Predictions of a model fitted to DFT (not simulated directly)

FeGdNi15Pd4Pt3 (Aea2) by ML-r2SCAN meta-GGA → plasma energy 3.83 eV
Sr12TaIn2Cu5Ir2 (Pmmm) by ML-r2SCAN meta-GGA → plasma energy 1.98 eV
AlNi3 (R-3m) by ML-r2SCAN meta-GGA → plasma energy 3.78 eV
SrCa4Zn2InNi8 (F-43m) by ML-r2SCAN meta-GGA → plasma energy 3.11 eV